To the reader: each result here is what a machine-learned model estimates the named functional would give, not a calculation or measurement. Some random noise has been added.

Estimated r2SCAN predicts the dopant segregation energy (positive if the dopant prefers the semiconductor interior to every interface site) for an extra Hf atom between lattice sites in the interfacial region of La/Si(001) (remark: an idealized interface) to be -1.88 eV.
The estimated r2SCAN number for the segregation energy (dopant energy at the best interface site minus that inside the semiconductor) of the ScZn/Si(001) heterointerface hosting vanadium at an interstitial site (remark: an idealized interface) is -3.2 eV.
For the pair stabilization energy (energy saved by combining two neutral defects into a neutral complex) for the Sc interstitial and a single W atom replacing Al side by side in θ-Al2O3, the estimated HSE06 value is about 0.7 eV.
Next is Tl (hcp) on Si(001) with substitutional Se at the interface (remark: an idealized interface), where estimated r2SCAN puts the segregation energy (best interface site versus semiconductor bulk, negative values favour pile-up) at about -2.4 eV.
Estimated r2SCAN segregation energy (energy change on moving the dopant from inside the semiconductor to its most stable interface site) for the Cl_i defect in the interfacial region of Hf5Ge3/SiGe(110) (remark: an idealized interface): about -3.10 eV.
Based on estimated HSE06, the defect-pair binding energy for one P atom in place of a host Te atom directly beside F occupying one Mo site in monolayer MoTe2 (remark: all defects neutral) is estimated at about 2.53 eV.
With estimated HSE06, the binding energy (cost of moving the two defects far apart, all species neutral) for the F-on-O substitution adjacent to the Co interstitial in bixbyite Y2O3 is about 0.56 eV.
Modelling the interface between Ni(111) and baddeleyite-type ZrO2(111) containing 5.1 atoms/nm² of Cl (remark: not checked against measurements) with estimated r2SCAN, one finds that the relaxed interfacial work of separation is 0.0 J/m2.
As for Al (fcc) on SiGe(001) with the Cu interstitial at the interface (remark: an idealized interface), the bulk-to-interface transfer energy (dopant energy at the best interface site minus that in the semiconductor) with estimated r2SCAN comes out at -2.15 eV.
The table lists the estimated r2SCAN energy of segregation (dopant at the optimal interface site minus dopant in the semiconductor) for Li on Si(001) with N on the Si sublattice at the interface (remark: an idealized interface) as -3.0 eV.
The estimated HSE06 value of the pairing energy (isolated neutral defects minus neutral pair, positive if bound) for monolayer WS2 containing the Cl adatom and O on the S sublattice as nearest neighbours is 0.7 eV.
For the nearest-neighbour pair of a single N atom replacing Ge and one Te atom in place of a host Ge atom in Ge (remark: all defects neutral), the defect-pair binding energy at the estimated HSE06 level of theory is about 2.29 eV.
With exchange and correlation described by estimated r2SCAN+rVV10, the relaxed work of adhesion for Ag(111) bonded to Ru-ended RuSi(111) (caesium chloride structure) with 13.7 Mg atoms per square nanometre in between (remark: this method has passed no lab check, and failed one on pairs that react) is about 2.2 J/m2.
